Calculated results with some random noise added

approximate HSE06 hybrid DFT predicts that Mg on Hf's site next to S on O's site in monoclinic HfO2 (P21/c) (remark: Mg_Hf–S_O(+6) may not be converged; the host may rearrange around S_O(+6); S_O(+6) may not be converged) has a complex binding energy (> 0 is attractive) for Mg_Hf⁰ + S_O⁶⁺ ⇌ (Mg_Hf-S_O)⁶⁺ of 3.86 eV.
approximate HSE06 hybrid DFT predicts that a vacancy–magnesium defect pair (v_O–Mg_Zr) in monoclinic ZrO₂ has a complex binding energy (> 0 is attractive) for Mg_Zr²⁻ + v_O⁰ ⇌ (Mg_Zr-v_O)²⁻ of 0.38 eV.